compound, symmetry, system, theory, remark, result
β-(Al₀.₂₅Ga₀.₇₅)₂O₃/β-(Al₀.₆₂₅Ga₀.₃₇₅)₂O₃ interface (substrate: β-Al₀.₇₅Ga₁.₂₅O₃(010)), -, -, an ML model of a dielectric-dependent hybrid + SOC, this method failed a lab check, conduction-band edge of the second layer above that of the first layer 0.85 eV
Mg₄SbTe₂I, I-42m, interstitial H (Hᵢ), ML-DFT-HSE06, further charges may be stable, (+/0) CTL above the VBM 1.22 eV
YSe–3C-SiC(110) interface, -, -, ML-r²SCAN with HSE06 band edges, this method failed a lab check, electron injection barrier 0.87 eV
amorphous Pb46Ti32Zr18Si4 oxide, -, -, ML-r²SCAN+rVV10, a learned potential made the glass, Young modulus 56 GPa
AgCdInSe₃, Cm, F incorporated on the Se sublattice (F_Se), ML-DD-RSH-CAM, further charges may be stable, (0/-) CTL above the VBM 1.20 eV
MnCuBi (001), P4/nmm, -, an ML model of the study of adsorption in HSE06 (starting from r²SCAN's structures), -, N adsorption energy (HSE06) 1.31 eV
La₃BAs₂Se₉, P-42m, -, ML-r²SCAN+rVV10, -, hole effective mass m_h* 1.14 m₀
"amorphous Al₂O₃–La₂O₃–TiO₂ (87.3 mol% Al₂O₃, 8.8 mol% La₂O₃, 3.9 mol% TiO₂)", -, -, ML-DFT-r2SCAN, a learned potential made the glass, dielectric constant κ (static) 10.4
"ZnWO₄(110)/Sr₄As₂O(001) junction, coincidence cell 2", -, -, ML-r²SCAN+rVV10, this method failed a lab check, ideal work of separation 1.12 J/m²
Ag₂SrNiH₆, I4₁/a, -, ML-DFT-r2SCAN, -, heat of formation -0.16 eV per atom
"amorphous La₂O₃–Al₂O₃–SiO₂ (60.6 mol% La₂O₃, 22.9 mol% Al₂O₃, 16.5 mol% SiO₂)", -, -, ML-DFT-r2SCAN, a learned potential made the glass, E_form -3.45 eV per atom
LaHf₆Zn₃Ga₄Co₇Ir₆ (100), P2/m, -, ML-DFT-r2SCAN, -, work function φ 3.85 eV
Cu₂As₄S₃Cl₂ homobilayer, -, -, ML-r²SCAN+rVV10, this method failed a lab check, W_sep 0.351 J/m²
La₄S₇, P-4m2, -, ML-DFT-r2SCAN, -, heat of formation -2.29 eV per atom
amorphous Hf0.8Zr0.2O1.22N0.52 on 4H-SiC, -, -, ML-r²SCAN with hybrid band edges, a learned potential made the glass; this method failed a lab check, conduction-edge offset (insulator relative to the semiconductor) 0.04 eV
Si₀.₁₂₅Ge₀.₈₁₂₅Sn₀.₀₆₂₅/SiGe (87.5% Ge) interface (substrate: Sn(001)), -, -, ML-HSE06 + SOC, this method failed a lab check, valence-band edge of the first layer above that of the second layer 0.01 eV
a-La₂O₃/SiGe, -, -, ML-r²SCAN with hybrid band edges, a learned potential made the glass; this method failed a lab check, conduction-edge offset (insulator relative to the semiconductor) 2.15 eV
Ta₃Mn₂Sn₂, Immm, -, ML-DFT-r2SCAN, -, heat of formation 0.01 eV per atom
Mg₃Se₂S, Cc, F incorporated on the Se sublattice (F_Se), ML-DFT-HSE06, further charges may be stable, (+/0) CTL above the VBM 3.15 eV
Mg₆Se₅S, C2/m, "Ta incorporated on the Se sublattice (Ta_Se), in the growth environment that most promotes this defect", ML-r²SCAN with HSE06 band edges, further charges may be stable, defect formation energy at mid-gap 2.34 eV
MnO(100) on top of KI(100), -, -, ML-r²SCAN+rVV10 with HSE06 band edges, -, valence-band edge of the film above that of the substrate 1.30 eV
KMgAlSb2, P2/m, temperature: 300, ML-DFT-r2SCAN, -, "isotopically pure average lattice thermal conductivity at 300 K (r2SCAN, BTE) 2.81 W/(m·K)"
BaTaTeO6, P-31c, -, ML-DFT-r2SCAN, -, unscreened plasma frequency 1.35 eV
"PbSe(100) on top of PbSe(100), coincidence cell 3", -, -, ML-r²SCAN+rVV10 with HSE06 band edges, -, valence-band edge of the film above that of the substrate -0.01 eV